Predictions of a model fitted to DFT for real and hypothetical materials (not simulated directly)

[ML-r2SCAN] GaHf2NbO8 in P4/mmm: electronic part of the relative permittivity at the r²SCAN level = 5.07
[ML-r2SCAN and r2SCAN+rVV10] orthorhombic Ag2S2SeSn in Imm2: electronic dielectric constant = 8.8
[ML-r2SCAN] orthorhombic B2MgO8Si2 in Pnma: electronic part of the relative permittivity at the r²SCAN level = 2.60
[ML-HSE06, on the structure from B3LYP] tetragonal Ba2ZnP2 (barium zinc phosphide) in I4/mmm: HSE06 electronic dielectric constant = 7.35